At the ML-hybrid DFT (HSE06) level, spinel mercury chromium sulfide shows an ε$_{∞}$ of 8.
At the ML-DFT (r2SCAN) level, Zr5Sb3 (P63/mcm) (remark: without LO-TO splitting) shows a maximum zone-center phonon frequency (no LO-TO splitting) of 254 1/cm.
According to ML-DFT (r2SCAN), Ba4SiSnTe8 (Pnnn) (remark: without LO-TO splitting) has a maximum zone-center phonon frequency (no LO-TO splitting) of 341 1/cm.
At the ML model of the study of a defect (r2SCAN, against HSE06's band edges) level, substitutional Mn on the Ta site in orthorhombic BaO$_{16}$Ta$_{6}$ (#38) (remark: further charges may be stable) shows a ΔE$_{f}$ of the defect at midgap under optimal growth conditions for its formation of 0.5 eV.